| crystal | theory | remark | density [g/cm³] |
|---|---|---|---|
| amorphous germanium-silicon-selenium (56 at.% Ge, 15 at.% Si and 29 at.% Se) | ML-r²SCAN+rVV10 | a learned potential made the glass | 4.6 |
| amorphous Sn37Ta36Si27 oxide | ML-r²SCAN+rVV10 | a learned potential made the glass | 5.8 |
| amorphous In-Nb-Si-O (cation ratio In:Nb:Si = 74:21:5) | ML-r²SCAN+rVV10 | a learned potential made the glass | 6.2 |
| amorphous Zr-Y-Hf-O (cation ratio Zr:Y:Hf = 62:24:14) | ML-r²SCAN+rVV10 | a learned potential made the glass | 6.0 |
| amorphous iron-calcium-phosphorus (57 at.% Fe, 34 at.% Ca and 9 at.% P) | ML-r²SCAN | a learned potential made the glass | 4.1 |
| amorphous B-Ta-O (cation ratio B:Ta = 60:40) | ML-r²SCAN+rVV10 | a learned potential made the glass | 4.8 |
| amorphous Zr37Fe31B32 | ML-r²SCAN | a learned potential made the glass | 6.6 |
| amorphous Si73B21Zr6 oxynitride with 18% N | ML-r²SCAN+rVV10 | a learned potential made the glass | 2.5 |
| amorphous Hf-P-Al-O (cation ratio Hf:P:Al = 55:39:6) | ML-r²SCAN+rVV10 | a learned potential made the glass | 5.9 |
| amorphous titanium-yttrium-scandium-nitrogen (49 at.% Ti, 22 at.% Y, 4 at.% Sc and 25 at.% N) | ML-r²SCAN | a learned potential made the glass | 4.6 |
| amorphous Si71B21P8 | ML-r²SCAN | a learned potential made the glass | 3.9 |
| amorphous copper-silicon (77 at.% Cu and 23 at.% Si) | ML-r²SCAN | a learned potential made the glass | 7.6 |
| amorphous Hf-Sr-Al-O (cation ratio Hf:Sr:Al = 63:26:11) | ML-r²SCAN+rVV10 | a learned potential made the glass | 7.4 |
| amorphous Al-Si-Y-B-O (cation ratio Al:Si:Y:B = 36:30:27:7) | ML-r²SCAN+rVV10 | a learned potential made the glass | 3.5 |
| amorphous La-Sr-O (cation ratio La:Sr = 61:39) | ML-r²SCAN+rVV10 | a learned potential made the glass | 5.4 |
| amorphous Al-In-Sn-Mg-O (cation ratio Al:In:Sn:Mg = 39:27:23:11) | ML-r²SCAN+rVV10 | a learned potential made the glass | 5.2 |